{"formula": "Zr₂Pd/InAlP₂ (001)", "xc": "ML-r²SCAN", "interfacial energy [J m⁻²]": -0.67}